Estimates, from a fitted model

# ML-estimated forbidden gap [electron volts]; ML-estimated thermal conductivity k [W/(m K)]; ML-estimated formation enthalpy [eV per atom]; ML-estimated melting temperature T_m [K]
LiSb3PbSe5.1S0.9 1.00 0.55 -0.44 864
La0.9Lu0.1TmO3 5.62 2.14 -3.87 2484
CuN2C1.6Hf0.4S2 2.04 1.99 -0.05 682
Sr3LuRhO6 2.57 1.80 -2.87 2091
Mg(NH3)2F2 7.29 4.37 -1.22 602
Li3Pr0.15Nd0.85Sb2 0.54 1.71 -0.91 1444
Ga0.88Al0.12P 2.28 27.0 -0.55 1640
K3Rb3Ti4O11 3.79 1.68 -2.77 1303
Ba2GdInO5 3.83 1.93 -2.92 2019
CdSe0.93S0.07 1.74 4.27 -0.73 1468
Ca2BiInSe5 1.66 0.71 -1.23 1232
Bi0.9Sb0.1SeI 1.33 0.60 -0.35 801
Cu1.2Li1.8TaSSe3 2.41 2.01 -0.95 1090
Li1.8Cu0.2ZnSnSe4 1.59 2.24 -0.85 1063
Ni2NCl 1.73 14.3 -0.34 1310
Cd2Gd2O5 3.45 2.73 -2.67 1898